Rough figures, taken from calculations and perturbed at random

{"compound": "HfZrO4", "space_group": "Pc", "system": "F on O's site next to W on Hf's site, an ordered alloy", "method": "approximate HSE06", "charge-state transition level (3+/2+) under the CBM [eV]": 2.38}